# Surrogate-model predictions for real and hypothetical materials (not simulated directly)

ML-r²SCAN+rVV10 with HSE06 band edges run on tetragonal HgCdTe2(001) [zincblende (100)] on monoclinic MnPS3(001) finished: conduction band discontinuity ΔEc (positive if higher in the film) = -0.81 eV
ML-r²SCAN+rVV10 with HSE06 band edges run on cubic Gd2Ti2O7(100) on cubic In2O3(100) (remark: 4f levels left out) finished: conduction band discontinuity ΔEc (positive if higher in the film) = 1.98 eV
ML-r²SCAN+rVV10 with HSE06 band edges run on tetragonal WO3(001) on hexagonal WSe2(0001) finished: conduction band discontinuity ΔEc (positive if higher in the film) = -2.03 eV
ML-r²SCAN+rVV10 with HSE06 band edges run on F-43m CdTe(100) on P213 RuSi(110) finished: conduction band discontinuity ΔEc (positive if higher in the film) = -0.04 eV
ML-r²SCAN+rVV10 with HSE06 band edges run on hexagonal BeO(10-10) on tetragonal Sr3SiO5(101) finished: conduction band discontinuity ΔEc (positive if higher in the film) = 2.56 eV
ML-r²SCAN+rVV10 with HSE06 band edges run on monoclinic As2Te3(201) on monoclinic Ag2SiS3(001) finished: conduction band discontinuity ΔEc (positive if higher in the film) = -1.29 eV
ML-r²SCAN+rVV10 with HSE06 band edges run on tetragonal Ba2SnO4(001) on tetragonal Cu2CdSiTe4(001) finished: conduction band discontinuity ΔEc (positive if higher in the film) = 1.39 eV
ML-r²SCAN+rVV10 with HSE06 band edges run on orthorhombic SiSe2(100) on rhombohedral Bi2Se3(0001) finished: conduction band discontinuity ΔEc (positive if higher in the film) = 1.98 eV